Estimates, from a fitted model

B20 Fe2 Gd1 (room temperature) — ML-estimated Debye temperature θ_D: 930 K
I6 K2 Mn1 (room temperature) — ML-estimated Debye temperature θ_D: 120 K